{"formula": "Y2O3", "sg": "Ia-3, cubic", "case": "S-for-O substitution (SO)", "xc": "ML-r2SCAN with HSE06 band edges", "remark": "further charges may be stable", "(0/-1) defect level above the top of the valence band [eV]": 5.29}